Surrogate-model predictions

With ML-predicted r²SCAN+rVV10, we obtain for cubic TiC(100)/bcc V(100) a work of separation per unit area of 4.86 J/m^2. With ML-predicted r²SCAN+rVV10, we obtain for cubic BeSe(110)/cubic LaP(100) a work of separation per unit area of 0.44 J/m^2.